Machine-learning estimates, not calculations

At the estimated r2SCAN+rVV10 level, Ta₂C (0001) [P3̄m1]/PtSn (101̄0) [P6₃/mmc] shows a work of separation of 3.26 J/m².

According to estimated r2SCAN+rVV10, Ta (100) [Im3̄m]/TiO₂ (100) [P4₂/mnm] (remark: this method failed a lab check: work of separation) has a work of separation of 2.49 J/m².

At the estimated r2SCAN+rVV10 level, TiIr₃ (110) [Pm3̄m]/LaAlO₃ (0001) [R3̄c] (remark: this method failed a lab check: work of separation) shows a work of separation of 1.65 J/m².

At the estimated r2SCAN+rVV10 level, Rh₂P (100) [Fm3̄m]/CaCd₂As₂ (0001) [P3̄m1] (remark: this method failed a lab check: work of separation) shows a work of separation of 2.32 J/m².

According to estimated r2SCAN+rVV10, I4/mmm SnF4(001) on P42/mnm MnO2(100) has a work of separation of 0.77 J/m².

At the estimated r2SCAN+rVV10 level, AcH₂ (110) [Fm3̄m]/Ti₈C₅ (0001) [R3̄m] shows a work of separation of 1.76 J/m².

According to estimated r2SCAN+rVV10, Cr (110) [Im3̄m]/Gd₂BiO₂ (101) [I4/mmm] has a work of separation of 2.39 J/m².

According to estimated r2SCAN+rVV10, Ta (110) [Im3̄m]/Bi₄Se₃ (0001) [R3̄m] has a work of separation of 3.08 J/m².

According to estimated r2SCAN+rVV10, Fm-3m Cu(110) on P42/m La2Pd2O5(100) (remark: this method failed a lab check: work of separation) has a work of separation of 1.29 J/m².

At the estimated r2SCAN+rVV10 level, I41/amd ScVO4(100) on C2/m Lu2Si2O7(010) shows a work of separation of 1.07 J/m².

According to estimated r2SCAN+rVV10, LaYO₃ (110) [Pnma]/MgMoN₂ (101̄0) [P6₃/mmc] has a work of separation of 1.93 J/m².

At the estimated r2SCAN+rVV10 level, Yb (111) [Fm3̄m]/Sn (100) [I4₁/amd] shows a work of separation of 1.88 J/m².

At the estimated r2SCAN+rVV10 level, P63/mmc MoTe2(0001) on F-43m ScNiSb(110) shows a work of separation of 0.69 J/m².

According to estimated r2SCAN+rVV10, I41/amd Sn(110) on I4/mcm W2B(101) has a work of separation of 3.05 J/m².

At the estimated r2SCAN+rVV10 level, P21/c Pd7Se2(001) on Pnma PtGe(011) shows a work of separation of 2.45 J/m².

At the estimated r2SCAN+rVV10 level, TmMg (100) [Pm3̄m]/SmSF (001) [P4/nmm] (remark: this method failed a lab check: work of separation) shows a work of separation of 2.41 J/m².

At the estimated r2SCAN+rVV10 level, AlInP₂ (001) [P4̄m2] [zincblende (100)]/PrSF (001) [P4/nmm] shows a work of separation of 0.93 J/m².

According to estimated r2SCAN+rVV10, Im-3m Ta(100) on Cmcm BaPd(010) has a work of separation of 2 J/m².

According to estimated r2SCAN+rVV10, Fddd Sc2S3(001) on Pna21 LiB3O5(100) has a work of separation of 1.02 J/m².

At the estimated r2SCAN+rVV10 level, β-gallia-type Ga₂O₃ (100) with a Re (0001) overlayer (remark: this method failed a lab check: a work of adhesion's change between two substrates) shows a work of separation of 1.1 J/m².

According to estimated r2SCAN+rVV10, TiC (100) [Fm3̄m]/CaF₂ (110) [Fm3̄m] (remark: this method failed a lab check: work of separation) has a work of separation of 0.64 J/m².

At the estimated r2SCAN+rVV10 level, BeS (100) [F4̄3m]/AlInN₂ (010) [Pmc2₁] [wurtzite (10-10)] shows a work of separation of 2.1 J/m².

At the estimated r2SCAN+rVV10 level, CoSn₂ (101) [I4/mcm]/SiC (110) [F4̄3m] (remark: this method failed a lab check: work of separation) shows a work of separation of 2.63 J/m².

At the estimated r2SCAN+rVV10 level, Co-terminated CoSi (111) with a Ca (111) overlayer (remark: this method has passed no lab check, and failed one on pairs that react) shows a work of separation of 2.31 J/m².

According to estimated r2SCAN+rVV10, WN (101̄2) [P6̄m2]/BaSnO₃ (110) [Pm3̄m] (remark: this method failed a lab check: work of separation) has a work of separation of 3.47 J/m².

According to estimated r2SCAN+rVV10, Ag₂BaSnSe₄ (010) [I222]/LaSeF (0001) [P6₃/mmc] has a work of separation of 0.64 J/m².

According to estimated r2SCAN+rVV10, TaTe₄ (100) [P4/mcc]/Ti₃AlC (100) [Pm3̄m] has a work of separation of 1.52 J/m².

At the estimated r2SCAN+rVV10 level, NiGe (001) [Pnma]/Co (100) [Fm3̄m] shows a work of separation of 3.46 J/m².

According to estimated r2SCAN+rVV10, Zr(0001) on TiO2(100) (rutile structure) (remark: this method failed a lab check: a work of adhesion's change between two substrates) has a work of separation of 2.78 J/m².

At the estimated r2SCAN+rVV10 level, Fe₂B (101) [I4/mcm]/Cu₃Ge (001) [Pmmn] shows a work of separation of 2.96 J/m².

At the estimated r2SCAN+rVV10 level, P42/mnm IrO2(100) on Pnma BaI2(001) (remark: this method failed a lab check: work of separation) shows a work of separation of 0.97 J/m².

According to estimated r2SCAN+rVV10, DyH₂ (110) [Fm3̄m]/ZrSi₂ (001) [Cmcm] has a work of separation of 1.83 J/m².